amorphous Ge–Te–Se (13 at.% Ge, 67 at.% Te and 20 at.% Se) by ML-r2SCAN+rVV10 (remark: a learned potential made the glass) -> ρ 5.28 g/cm³